Within ML-r²SCAN, Ag4Y2Nb5 (R3m) is found to have a hyperbolic window width of 0.000 eV.
Y2Co3 (Cmce) was studied in ML-r²SCAN, where its hyperbolic window width equals 0.000 eV.
Ca2YScS4 (P2/m) was studied in ML-r²SCAN, where its hyperbolic window width equals 0.000 eV.
Within ML-r²SCAN, CaLaGa7Pd (Immm) is found to have a hyperbolic window width of 0.000 eV.
Within ML-r²SCAN, CaGaAs2 (Pnma) is found to have a hyperbolic window width of 0.154 eV.
Within ML-r²SCAN, Y2IrPdC (P4/mmm) is found to have a hyperbolic window width of 0.000 eV.
Within ML-r²SCAN, MgZr5Rh6 (Immm) is found to have a hyperbolic window width of 0.000 eV.
Within ML-r²SCAN, Co2Pd3Zn4 (I4/mmm) is found to have a hyperbolic window width of 0.000 eV.
Within ML-r²SCAN, Sc6FeSe2 (P-62m) is found to have a hyperbolic window width of 0.000 eV.
Within ML-r²SCAN, Sr4ZnSn2F (Cmmm) is found to have a hyperbolic window width of 0.205 eV.
TiPdAg (P4/nmm) was studied in ML-r²SCAN, where its hyperbolic window width equals 0.000 eV.
Within ML-r²SCAN, Co5MgGa4 (P4/mmm) is found to have a hyperbolic window width of 0.000 eV.
AuIrTe (P21/m) was studied in ML-r²SCAN, where its hyperbolic window width equals 0.000 eV.
Within ML-r²SCAN, La2Au4NiPt (Amm2) is found to have a hyperbolic window width of 0.000 eV.
TiMoAu2 (P4/mmm) was studied in ML-r²SCAN, where its hyperbolic window width equals 0.000 eV.
Within ML-r²SCAN, W2Co2IrPtGa2 (P-4m2) is found to have a hyperbolic window width of 0.000 eV.